Formula	Symmetry	System	Theory	Remark	E<sub>CBM</sub> - E(+/0) [eV]
Ga<sub>2</sub>InAl<sub>2</sub>LaN<sub>6</sub>	#26	antisite N on the Ga sublattice	ML-HSE06	further charges may be stable	1.45
Mg4Se3S	Pmn21	Cl on Se's site	ML-r2SCAN+rVV10 with HSE06 band edges	further charges may be stable	0.18
CaSr<sub>2</sub>BN<sub>3</sub>	#123	La on the Sr site	ML-r2SCAN with HSE06 band edges	further charges may be stable	0.00
Ag<sub>3</sub>NSeO<sub>3</sub>	#161	Sr on the Ag site	ML-HSE06	further charges may be stable	0.07